Estimated by a model fitted to DFT

* Pm-3m Cu3Au(111) on P6/mmm TiB2(0001): ML-predicted r²SCAN+rVV10 work of interfacial separation 4.33 J m-2
* R-3m LiRhO2(10-14) on P63/mmc InGaO3(11-20): ML-predicted r²SCAN+rVV10 work of interfacial separation 1.72 J m-2
* tetragonal ZrAl$_3$ (001) on an orthorhombic CrB (111) substrate: ML-predicted r²SCAN+rVV10 work of interfacial separation 3.6 J m-2
* monoclinic NbSb$_2$ (20$\bar{1}$) on a cubic Ir (100) substrate: ML-predicted r²SCAN+rVV10 work of interfacial separation 3.4 J m-2
* cubic TiC (100) on an orthorhombic ScGe$_2$ (010) substrate: ML-predicted r²SCAN+rVV10 work of interfacial separation 2.05 J m-2
* rhombohedral Cs$_2$O (0001) on a tetragonal RbAgO (110) substrate: ML-predicted r²SCAN+rVV10 work of interfacial separation 0.22 J m-2
* F-43m InP(100) on P4/nmm LaSF(001): ML-predicted r²SCAN+rVV10 work of interfacial separation 0.89 J m-2
* cubic RuAl (100) on an orthorhombic CaSc$_2$O$_4$ (001) substrate: ML-predicted r²SCAN+rVV10 (remark: this method failed a lab check: work of separation) work of interfacial separation 1.99 J m-2
* orthorhombic BaCeO$_3$ (001) on a cubic ScNiSb (110) substrate: ML-predicted r²SCAN+rVV10 work of interfacial separation 1.89 J m-2
* monoclinic TiS$_3$ (001) on an orthorhombic Sr$_2$Ta$_2$O$_7$ (010) substrate: ML-predicted r²SCAN+rVV10 work of interfacial separation 0.3 J m-2
* cubic Rh$_2$P (100) on a monoclinic HfSe$_3$ (001) substrate: ML-predicted r²SCAN+rVV10 (remark: this method failed a lab check: work of separation) work of interfacial separation 1.96 J m-2
* tetragonal TaRu (111) on a cubic ScPd$_3$ (110) substrate: ML-predicted r²SCAN+rVV10 work of interfacial separation 4.71 J m-2
* I4/mmm Sr3Ti2O7(001) on R-3m NaRhO2(10-14): ML-predicted r²SCAN+rVV10 work of interfacial separation 1 J m-2
* cubic NiSi$_2$ (111) on a cubic ScNi$_2$ (111) substrate: ML-predicted r²SCAN+rVV10 work of interfacial separation 3.84 J m-2
* R-3m HgIn(01-12) on Cmcm ZrSi2(001): ML-predicted r²SCAN+rVV10 work of interfacial separation 1.45 J m-2
* orthorhombic Pb$_2$OClF (111) on a tetragonal BaS$_3$ (100) substrate: ML-predicted r²SCAN+rVV10 work of interfacial separation 0.62 J m-2
* hexagonal TaSi$_2$ (10$\bar{1}$0) on a cubic InP (110) substrate: ML-predicted r²SCAN+rVV10 (remark: this method failed a lab check: work of separation) work of interfacial separation 1.86 J m-2
* Pm-3m CsCl(110) on Pnnm InS(100): ML-predicted r²SCAN+rVV10 work of interfacial separation 0.24 J m-2
* cubic HfMo$_2$ (110) on a cubic RuTe$_2$ (110) substrate: ML-predicted r²SCAN+rVV10 (remark: this method failed a lab check: work of separation) work of interfacial separation 3.4 J m-2
* cubic Bi$_2$Ru$_2$O$_7$ (110) on a tetragonal LiOH (001) substrate: ML-predicted r²SCAN+rVV10 (remark: this method failed a lab check: work of separation) work of interfacial separation 0.57 J m-2
* rhombohedral Ga$_3$PO$_7$ (11$\bar{2}$0) on a monoclinic SrBi$_2$O$_4$ (100) substrate: ML-predicted r²SCAN+rVV10 work of interfacial separation 1.01 J m-2
* hexagonal TlInS$_2$ (0001) on a rhombohedral CrBr$_3$ (0001) substrate: ML-predicted r²SCAN+rVV10 work of interfacial separation 0.22 J m-2
* cubic InAs (100) on a tetragonal Ba$_3$In$_2$O$_6$ (001) substrate: ML-predicted r²SCAN+rVV10 work of interfacial separation 0.9 J m-2
* I4/mcm W2B(101) on P-3m1 PtSe2(0001): ML-predicted r²SCAN+rVV10 work of interfacial separation 1.84 J m-2
* Im-3m W(110) on Fm-3m ErAs(100): ML-predicted r²SCAN+rVV10 work of interfacial separation 2.59 J m-2
* cubic HfIr$_3$ (100) on a cubic TaIr$_3$ (111) substrate: ML-predicted r²SCAN+rVV10 work of interfacial separation 5.6 J m-2
* Fd-3m LaRu2(111) on R-3 CaSnO3(01-12): ML-predicted r²SCAN+rVV10 (remark: this method failed a lab check: work of separation) work of interfacial separation 1.92 J m-2
* tetragonal Sn (110) on a monoclinic ZrSe$_3$ (001) substrate: ML-predicted r²SCAN+rVV10 (remark: this method failed a lab check: work of separation) work of interfacial separation 0.49 J m-2
* trigonal PdTe$_2$ (0001) on a rhombohedral RbLuS$_2$ (0001) substrate: ML-predicted r²SCAN+rVV10 (remark: this method failed a lab check: work of separation) work of interfacial separation 0.33 J m-2
* P6/mmm LaGa2(0001) on P4/mmm FePt(101): ML-predicted r²SCAN+rVV10 work of interfacial separation 3 J m-2
* cubic Ca (100) on a monoclinic Ni$_3$Sn$_4$ (20$\bar{1}$) substrate: ML-predicted r²SCAN+rVV10 work of interfacial separation 2.1 J m-2
* monoclinic Ni$_3$Sn$_4$ (100) on a hexagonal LiO (0001) substrate: ML-predicted r²SCAN+rVV10 (remark: this method failed a lab check: work of separation) work of interfacial separation 2.68 J m-2